# A fitted model's guesses for real and hypothetical materials

Crystal  Space group  Case  Method  Remark  Result
WSe2  P63/mmc  As-for-Se substitution, in the growth that favours it most  ML-r2SCAN+rVV10 with HSE06 band edges  further charges may be stable  formation energy ΔE_f with the Fermi level at the center of the bandgap 0.3 eV
Cu2ScGaO4  P-3m1  N-for-O substitution, in the growth that favours it most  ML-r2SCAN with HSE06 band edges  further charges may be stable  formation energy ΔE_f with the Fermi level at the center of the bandgap 3.1 eV
Sr2AuP  P21/m  Ge-for-P substitution  an ML model of the study of a defect (r2SCAN+rVV10, against HSE06's band edges)  further charges may be stable  E_form (mid-gap Fermi level, growth conditions favoring the defect) 0.7 eV
Ag2CdSiSe3S  Cm  Br-for-Se substitution, in the growth that favours it most  ML-r2SCAN+rVV10 with HSE06 band edges  further charges may be stable  formation energy ΔE_f with the Fermi level at the center of the bandgap 0.8 eV
ordered Si0.4Sn0.6O2  Cmm2  Cu-for-Si substitution  an ML model of the study of a defect (r2SCAN, against HSE06's band edges)  further charges may be stable  E_form (mid-gap Fermi level, growth conditions favoring the defect) 1.8 eV
ordered In0.75Al0.25As  P-43m  interstitial In, in the growth that favours it most  ML-r2SCAN+rVV10 with HSE06 band edges  further charges may be stable  formation energy ΔE_f with the Fermi level at the center of the bandgap 2.3 eV
Ca2Mg2GeSi  P4mm  interstitial Cs, in the growth that favours it most  ML-r2SCAN with HSE06 band edges  further charges may be stable  formation energy ΔE_f with the Fermi level at the center of the bandgap 4.1 eV
ScNbO4  P2/c  Ru-for-Nb substitution, in the growth that favours it most  ML-r2SCAN with HSE06 band edges  further charges may be stable  formation energy ΔE_f with the Fermi level at the center of the bandgap 0.3 eV